ML estimates for materials that may not exist (not first-principles results).

When LaPdCaSr (space group F$\bar{4}$3m, #216) is calculated with ML-r2SCAN, the plasma energy ħω_p is 2.75 eV.
We ran ML-r2SCAN on Rh$_{2}$HfSb$_{2}$ (space group P$\bar{3}$m1, #164) and found that its plasma energy ħω_p is 4.18 eV.
When CaSr$_{4}$Ge$_{3}$ (space group I4/mcm, #140) is calculated with ML-r2SCAN, from the Fermi surface, the average plasma frequency ω$_{p}$ is 0.53 eV.
We ran ML-r2SCAN on Sc$_{5}$B$_{3}$Se (space group I422, #97) and found that its plasma energy ħω_p is 1.97 eV.
When CrNi14Si (space group P4/mmm) is calculated with ML-r2SCAN, the plasma energy ħω_p is 3.56 eV.
When Mo$_{4}$Zr (space group I4/m, #87) is calculated with ML-r2SCAN, the plasma energy ħω_p is 6.25 eV.
We ran ML-r2SCAN on Co$_{8}$ZrNi$_{3}$ (space group P3m1, #156) and found that its plasma energy ħω_p is 3.43 eV.
We ran ML-r2SCAN on RuPdMg$_{4}$La$_{2}$ (space group P3, #143) and found that its plasma energy ħω_p is 2.52 eV.
When Cu$_{3}$Ir$_{4}$Ta (space group I4/mmm, #139) is calculated with ML-r2SCAN, the plasma energy ħω_p is 4.28 eV.
When In$_{3}$ZnSc$_{4}$ (space group Pmm2, #25) is calculated with ML-r2SCAN, the plasma energy ħω_p is 3.28 eV.
We ran ML-r2SCAN on ZnBa$_{2}$F$_{8}$ (space group Immm, #71) and found that its plasma energy ħω_p is 1.02 eV.
When BiIn$_{7}$K$_{2}$ (space group P4mm, #99) is calculated with ML-r2SCAN+rVV10, the plasma energy ħω_p is 3.96 eV.
We ran ML-r2SCAN on NiIrAlGe2 (space group P4mm) and found that its plasma energy ħω_p is 4.74 eV.
When MgHf$_{2}$InN$_{4}$ (space group P2/m, #10) is calculated with ML-r2SCAN, the plasma energy ħω_p is 3.74 eV.
We ran ML-r2SCAN on Ru$_{2}$Mg$_{3}$Ca$_{2}$ (space group R3m, #160) and found that its plasma energy ħω_p is 2.92 eV.
When Mg$_{5}$Mn$_{12}$Sb$_{5}$Pt$_{18}$ (space group I4mm, #107) is calculated with ML-r2SCAN, the plasma energy ħω_p is 3.11 eV.